Na<sub>5</sub>Ca (Pmmn, No. 59) by ML-DFT (r2SCAN) → localised surface plasmon Q factor (−ε<sub>1</sub>/ε<sub>2</sub>) for 633 nm light 5.4
Rh<sub>2</sub>AuSn (Fm-3m, No. 225) by ML-DFT (r2SCAN) → localised surface plasmon Q factor (−ε<sub>1</sub>/ε<sub>2</sub>) for 633 nm light 0.1
Ni<sub>3</sub>SnGe (Pmma, No. 51) by ML-DFT (r2SCAN) → localised surface plasmon Q factor (−ε<sub>1</sub>/ε<sub>2</sub>) for 633 nm light 0.3
Sr<sub>3</sub>Li<sub>2</sub>Al<sub>4</sub> (C2/m, No. 12) by ML-DFT (r2SCAN) → localised surface plasmon Q factor (−ε<sub>1</sub>/ε<sub>2</sub>) for 633 nm light 0.3
Ca<sub>2</sub>Zn<sub>3</sub>AgGa<sub>4</sub> (P-4m2, No. 115) by ML-DFT (r2SCAN) → localised surface plasmon Q factor (−ε<sub>1</sub>/ε<sub>2</sub>) for 633 nm light 0.6
Ti<sub>3</sub>Ni<sub>2</sub>Cu (Cmmm, No. 65) by ML-DFT (r2SCAN) → localised surface plasmon Q factor (−ε<sub>1</sub>/ε<sub>2</sub>) for 633 nm light 0.0
Mo<sub>2</sub>AuC (R3m, No. 160) by ML-DFT (r2SCAN) → localised surface plasmon Q factor (−ε<sub>1</sub>/ε<sub>2</sub>) for 633 nm light 0.1
MgPd<sub>14</sub>In (P4/mmm, No. 123) by ML-DFT (r2SCAN) → localised surface plasmon Q factor (−ε<sub>1</sub>/ε<sub>2</sub>) for 633 nm light 0.7